Rough figures, taken from calculations and perturbed at random

- m-HfO2, N_O–Ba_Hf: approximate HSE06 (remark: the host may rearrange around Ba_Hf–N_O(+3); the host may rearrange around Ba_Hf(0); the host may rearrange around N_O(+3)) binding energy (positive if they attract) (Ba_Hf(0) + N_O(+3) → Ba_Hf–N_O(+3)) 4.07 eV
- 4H-SiC in P6_3mc, complex of Si-site vanadium and Si-site Be: approximate HSE06 binding energy (positive if they attract) (Fermi level at the valence band's top) 0.55 eV